Calculated results with some random noise added

* monoclinic HfO₂, Si substitutional on Hf neighboring a Si substitutional on Hf: approximate HSE06 binding energy of the complex (Fermi level at the host's own trapped hole's level, positive if bound) -0.06 eV
* Si-I, Ge at a substitutional site neighboring Cu in an interstitial position: approximate HSE06 binding energy of the complex ((Ge(Si)–Cuᵢ)⁰ formed from Ge(Si)⁰ + Cuᵢ⁰, positive if bound) 0.18 eV
* 4H-SiC (P6₃mc, #186), N substitutional on C neighboring an O substitutional on C: approximate HSE06 binding energy of the complex (neutral defects, positive if bound) 0.56 eV
* zinc-blende GaAs, Cu substitutional on Ga neighboring a Zn substitutional on Ga: approximate HSE06 binding energy of the complex ((Cu(Ga)–Zn(Ga))⁰ formed from Cu(Ga)⁰ + Zn(Ga)⁻¹ + h⁺, positive if bound) 0.22 eV